- Ga2Cu5Sc (space group #123): ML-r2SCAN meta-GGA electronic DOS at the Fermi energy 0.303 per eV per atom
- Zn2InIr5Mg2 (space group #12): ML-r2SCAN meta-GGA electronic DOS at the Fermi energy 0.422 per eV per atom
- YRuPt (space group C2/m): ML-r2SCAN meta-GGA electronic DOS at the Fermi energy 0.505 per eV per atom
- Pt6GaCa5 (space group #71): ML-r2SCAN meta-GGA electronic DOS at the Fermi energy 0.283 per eV per atom
- NbSr2 (space group #62): ML-r2SCAN meta-GGA electronic DOS at the Fermi energy 0.83 per eV per atom
- Ti4GaSi3Ru2 (space group #12): ML-r2SCAN meta-GGA electronic DOS at the Fermi energy 0.546 per eV per atom
- ordered Sr3Al0.5Ga0.5As (space group #13): ML-r²SCAN+rVV10 electronic DOS at the Fermi energy 0.248 per eV per atom
- Ti3Se2Te4 (space group P3m1): ML-r²SCAN+rVV10 electronic DOS at the Fermi energy 0.361 per eV per atom
- PtCu8InLa2Ca2 (space group #8): ML-r2SCAN meta-GGA electronic DOS at the Fermi energy 0.490 per eV per atom
- Mg3Si2Sn (space group #109): ML-r2SCAN meta-GGA electronic DOS at the Fermi energy 0.290 per eV per atom
- Co3Y7 (space group #186): ML-r2SCAN meta-GGA electronic DOS at the Fermi energy 0.73 per eV per atom
- Ti3MnSe8 (space group #166): ML-r²SCAN+rVV10 electronic DOS at the Fermi energy 0.206 per eV per atom
- SnPt2 (space group P-1): ML-r2SCAN meta-GGA electronic DOS at the Fermi energy 0.341 per eV per atom
- ZnSc12Ge2CS6 (space group #42): ML-r2SCAN meta-GGA electronic DOS at the Fermi energy 0.514 per eV per atom
- Sr4Hf3Al11Pd4 (space group I-4m2): ML-r2SCAN meta-GGA electronic DOS at the Fermi energy 0.419 per eV per atom
- PtPdIr (space group #129): ML-r2SCAN meta-GGA electronic DOS at the Fermi energy 1.28 per eV per atom
- ordered Ba8Al0.5In0.5Ga2 (space group #121): ML-r2SCAN meta-GGA electronic DOS at the Fermi energy 0.680 per eV per atom
- Al3Ir5Y (space group #193): ML-r2SCAN meta-GGA electronic DOS at the Fermi energy 0.470 per eV per atom
- Ga7Ni2Ge (space group #115): ML-r2SCAN meta-GGA electronic DOS at the Fermi energy 0.299 per eV per atom
- Mg24Sc4Zn3Rh4 (space group P3m1): ML-r2SCAN meta-GGA electronic DOS at the Fermi energy 0.481 per eV per atom
- Ru5UP3 (space group #11): ML-r2SCAN meta-GGA electronic DOS at the Fermi energy 0.456 per eV per atom
- AlZn2Ni (space group #63): ML-r2SCAN meta-GGA electronic DOS at the Fermi energy 0.254 per eV per atom
- Nb7As4 (space group #12): ML-r2SCAN meta-GGA electronic DOS at the Fermi energy 0.504 per eV per atom
- HfTiNb3Tc (space group P4mm): ML-r2SCAN meta-GGA electronic DOS at the Fermi energy 1.13 per eV per atom